# Neural-network predictions for materials that may not exist (not calculations)

ML-DFT (r2SCAN) predicts that a ZrOs2/InAs (110) Schottky junction has an energy per unit interface area of 0.6 J m-2.
an ML model of a dielectric-dependent hybrid+SOC gives the β-(In0.125Ga0.875)2O3/β-AlIn0.25Ga0.75O3 heterojunction, (−201) orientation, at the in-plane lattice constant of β-Ga2O3 (remark: this method failed a lab check) a CBO (β-AlIn0.25Ga0.75O3 − β-In0.25Ga1.75O3) of 0.7 eV.
ML-DFT (r2SCAN) predicts that RuCd4 intermetallic (Im-3m) has an estimated electronic band gap of 0.0 eV.
ML-DFT (r2SCAN) gives Ta5As2C5Se (C2/c) an estimated electronic band gap of 0.0 eV.
ML-r²SCAN on a learned potential's paths predicts that Bi interstitial migration in bismuth oxide (Fddd) (ion charge: 3, path: the easiest) has an E_mig of 0.7 eV.
ML-GW (G₀W₀@HSE06) gives Cs5Fr3Fe6TiF30 (Cm) an estimated electronic band gap of 7.2 eV.
ML-r²SCAN with hybrid band edges gives amorphous Ti0.6Hf0.4O1.71N0.19 on Ge (remark: a learned potential made the glass; this method failed a lab check) a CBO (Ti0.6Hf0.4O1.71N0.19 − Ge) of 1.3 eV.
ML-r²SCAN with HSE06 band edges gives a NbN/ZnO (0001) Schottky junction (remark: this method failed a lab check) an electron Schottky barrier of -0.3 eV.
an ML model of a dielectric-dependent hybrid+SOC gives the β-Al0.5In0.5GaO3/β-Al0.5In0.25Ga1.25O3 heterojunction, (−201) orientation, at the in-plane lattice constant of β-Al0.5Ga1.5O3 (remark: this method failed a lab check) a CBO (β-Al0.5In0.25Ga1.25O3 − β-Al0.5In0.5GaO3) of 0.2 eV.
ML-DFT (r2SCAN) gives Ti3Cd/HfSiO4 (remark: a learned potential made the glass; this method failed a lab check) an effective work function of 3.9 eV.
ML-DFT (r2SCAN) gives Pt6Sn5Bi intermetallic (P31m) a Drude plasma frequency calculated with r2SCAN of 5.4 eV.
ML-DFT (r2SCAN) predicts that the (104) surface of Ba12Zn3BPd4Pt3 (P4/nmm) has a work function Φ of 2.3 eV.
ML-r²SCAN+U predicts that the manganese titanium oxide MnTi2O6 (I4_1md) has an electron effective mass of 1.4 m0.
ML-hybrid DFT (HSE06) gives the (311) surface of BiS2 (C2/m) (from the bulk band edges) a VBM depth below vacuum of 5.7 eV.
ML-r²SCAN on a learned potential's paths gives F migration by the interstitial mechanism in Mg5(BO3)3F (Cm) (charge: -1, path: the easiest) an E_mig of 0.2 eV.
ML-r²SCAN+rVV10 with HSE06 band edges gives an interstitial H atom in niobium sulfide NbS4 (C2/c) (in the growth that favours it most) (remark: further charges may be stable) a midgap formation energy of 0.8 eV.
ML-r²SCAN+rVV10 gives the cesium rubidium calcium bromide CsRb2CaBr5 (Immm) a hole effective mass mh* of 2.9 m0.
ML-r²SCAN+rVV10 gives monolayer SnS2 supported on Au (110) a work of adhesion W_adh for rigid separation of 0.8 J m-2.
ML-DFT (r2SCAN) predicts that Zr2RhCu intermetallic (P2_1/m) has an estimated electronic band gap of 0.0 eV.
ML-hybrid DFT (HSE06) predicts that O on the As site in MgGeAsP (I2_12_12_1) (remark: further charges may be stable) has a transition level ε(+1/0) measured from the VBM of 0.5 eV.
ML-hybrid DFT (HSE06) gives the (11-20) surface of magnesium rhodium ruthenium oxide MgRh2RuO6 (R3) (from the bulk band edges) a VBM depth below vacuum of 6.4 eV.
ML-r²SCAN+rVV10 on a learned potential's paths gives S migration by the interstitial mechanism in Zn9Cd3Te2S10 (Cc) (path: the easiest) an E_mig of 0.5 eV.
ML-r²SCAN+rVV10 with HSE06 band edges gives Pm-3m Ti3AlC(100) on Pbca ZnSb(001) (remark: this method failed a lab check) an electron Schottky barrier of 0.4 eV.
ML-DFT (r2SCAN) predicts that TiTaCr3Cd intermetallic (P4/nmm) has an estimated electronic band gap of 0.0 eV.
ML-r²SCAN+rVV10 with HSE06 band edges predicts that Na(110) on La-ended La2SiO5(010) (X1 oxyorthosilicate structure) has an electron Schottky barrier of 1.3 eV.
ML-DFT (r2SCAN) gives the (211) surface of Cd2SiO4 (I-42m) a surface energy per unit area of 0.9 J m-2.
ML-RPBE predicts that the (100) surface of SIr4B4 (P42/n) has a DFT (RPBE) adsorption energy for H* of -0.1 eV.
ML-DFT (r2SCAN) gives Sr3PbSn6 intermetallic (Cmmm) a shear modulus of 17 GPa.
ML-DFT (r2SCAN) gives zirconium monohydride (P4_2/mmc) a bulk elastic modulus of 121 GPa.
ML-DFT (r2SCAN) predicts that the yttrium magnesium palladium phosphide YMgPd5P2 (P4/mmm) has a plasma frequency ωp of 3.5 eV.
ML-DFT (r2SCAN) predicts that Ti3Mn/HfO2, interfacial oxygen 2 nm⁻² (remark: a learned potential made the glass; this method failed a lab check) has an effective work function of 3.6 eV.
ML-DFT (r2SCAN) gives amorphous S81Sc19 oxynitride with 9% N (remark: a learned potential made the glass) an energy of formation (E_form) of -2.2 eV/atom.